Surrogate-model predictions

orthorhombic BaAg2 (011)/cubic TbHg (111) interface by ML-r2SCAN+rVV10 => interface separation energy 1.52 J/m2
tetragonal Mo3B2 (100)/cubic CoAl (110) interface by ML-r2SCAN+rVV10 => interface separation energy 4.35 J/m2